Q: What does ML-r2SCAN+rVV10 give for F-43m BAs(110) on C2/c GdNbO4(010) (remark: this method failed a lab check)?
A: The work per unit area to separate the interface into two free surfaces is 0.67 J/m^2.

Task: estimate the ML model of an optimally tuned hybrid result for monoclinic C7H9BO3 (space group P21/c).
Answer: estimated band gap 6.38 eV

Q: What does ML-r²SCAN give for monoclinic C2Hf2Ti (space group C2/m)?
A: The resistivity ρ at 300 K is 22.2 μΩ·cm.

Q: What does ML-r2SCAN with HSE06 band edges give for the oxygen self-interstitial in monoclinic CsLiO4W (space group Cc) (remark: further charges may be stable)?
A: The (+1/0) level relative to the valence band maximum is 0.92 eV.

Task: estimate the ML-r2SCAN+rVV10 result for R-3m Bi2Se3(0001) on P4/nmm LaCuOS(102) (remark: this method failed a lab check).
Answer: work per unit area to separate the interface into two free surfaces 0.50 J/m^2

Task: estimate the ML-PBE0 result for monoclinic AlGaO8P2 (space group C2/m).
Answer: formation enthalpy -2.45 eV/atom

Q: What does ML-r2SCAN+rVV10 with HSE06 band edges give for a SnO2(110) (P42/mnm)/CuAlTe2(103) (I-42d) heterostructure?
A: The VBO (SnO2 relative to CuAlTe2) is -2.93 eV.

Q: What does ML-HSE06 + spin-orbit coupling give for an AlxGa1−xAs (x = 0.125)/AlxGa1−xAs (x = 0.4375) heterostructure, coherently strained to (001)-oriented Al0.75Ga0.25P (remark: this method failed a lab check)?
A: The VBO (Al0.125Ga0.875As relative to Al0.4375Ga0.5625As) is 0.19 eV.

Q: What does ML-DD-RSH-CAM give for the gallium self-interstitial in triclinic Bi5GaO21Si6 (space group P1) (remark: further charges may be stable)?
A: The (+1/0) level relative to the valence band maximum is 4.58 eV.

Q: What does an ML model of the study of adsorption in HSE06+D4 (starting from r2SCAN's structures) give for the (111) orthorhombic AgCs2O4Pd surface (space group Amm2)?
A: The E_ads of CO (HSE06+D4) is -1.03 eV.

Q: What does ML-r²SCAN give for the (111) cubic As2Rh surface (space group Fm-3m)?
A: The surface energy is 0.61 J/m^2.

Q: What does ML-r²SCAN give for triclinic Ga2Gd2H2O9Si (space group P1)?
A: The effective hole mass is 8.2 mₑ.